Surrogate-model predictions

formula  theory  remark  work of separation W_sep [J/m²]
orthorhombic Nb2B3 (010) with a tetragonal NbP (101) overlayer  ML-estimated r²SCAN+rVV10  -  3.8
P42/mnm Ti2N(210) on P4/mbm Nb3B2(100)  ML-estimated r²SCAN+rVV10  -  4.3
tetragonal CuMnAs (100) with a rutile RuO2 (110) overlayer  ML-estimated r²SCAN+rVV10  -  2.6
trigonal La2O2S (0001) with a hexagonal Tm (0001) overlayer  ML-estimated r²SCAN+rVV10  this method failed a lab check: work of separation  1.8
bcc Cr (110) with an orthorhombic YGe3 (010) overlayer  ML-estimated r²SCAN+rVV10  -  3.5
P42/mnm MoO2(101) on Pm-3m PrHg(111)  ML-estimated r²SCAN+rVV10  -  2.7
C2/m Pt3Si(11-1) on Fd-3m LaPt2(111)  ML-estimated r²SCAN+rVV10  -  3.7
rhombohedral CuGaO2 (01-12) with a tetragonal TiH2 (112) overlayer  ML-estimated r²SCAN+rVV10  this method failed a lab check: work of separation  1.7
tetragonal InGaP2 (112) [zincblende (110)] with a cubic LaPd3 (110) overlayer  ML-estimated r²SCAN+rVV10  this method failed a lab check: work of separation  2.4
orthorhombic SrCaGe (100) with an ε-Cu15Si4 (100) overlayer  ML-estimated r²SCAN+rVV10  this method failed a lab check: work of separation  1.7
anti-ThCr2Si2-type Gd2BiO2 (101) with a fcc Pd (100) overlayer  ML-estimated r²SCAN+rVV10  -  2.4
cubic Li2S (111) with an orthorhombic BaZnOS (110) overlayer  ML-estimated r²SCAN+rVV10  -  1
monoclinic Zn2V2O7 (021) with a cubic TiC (100) overlayer  ML-estimated r²SCAN+rVV10  this method failed a lab check: work of separation  0.7
rock-salt MgO (100) with a TaN (10-11) (P-6m2) overlayer  ML-estimated r²SCAN+rVV10  this method failed a lab check: work of separation  1
rhombohedral RbErS2 (0001) with a bcc W (111) overlayer  ML-estimated r²SCAN+rVV10  this method failed a lab check: work of separation  0.4
tetragonal RuIn3 (001) with a tetragonal Ag2BaGeS4 (001) overlayer  ML-estimated r²SCAN+rVV10  -  1
trigonal Sm2O2S (0001) with a M'-GdTaO4 (010) overlayer  ML-estimated r²SCAN+rVV10  -  1.3
half-Heusler ZrCoBi (110) with a cubic ScAuSn (110) overlayer  ML-estimated r²SCAN+rVV10  -  3.4
Fm-3m Ag(100) on P63/mmc SrCuAs(0001)  ML-estimated r²SCAN+rVV10  this method failed a lab check: work of separation  0.9
α-Pa (110) with an orthorhombic Cu3Ge (001) overlayer  ML-estimated r²SCAN+rVV10  -  3.1
Ir (111) on a WC-terminated W2C (110) substrate  ML-estimated r²SCAN+rVV10  this method has passed no lab check, and failed one on pairs that react  4.6
Fm-3m ZrB12(111) on Fd-3m LaRu2(111)  ML-estimated r²SCAN+rVV10  -  4.5
rhombohedral Bi2Te3 (0001) with a cubic ZrB12 (100) overlayer  ML-estimated r²SCAN+rVV10  this method failed a lab check: work of separation  0.7
cubic HfN (100) with a monoclinic CoGe (100) overlayer  ML-estimated r²SCAN+rVV10  -  2.4